# Learned estimates of DFT results for known or invented materials (not simulated directly)

We ran ML-r²SCAN on the Ca3Al8Si2SnO20 (-221) surface [P-1] and found that its γ_surf is 1.15 J m-2.